Machine-learning estimates, not calculations

Crystal & Theory & Work of separation [J/m²] \\
\hline
Pnma Nb2C(100) on Fm-3m Ac(100) & estimated r2SCAN+rVV10 & 2.43 \\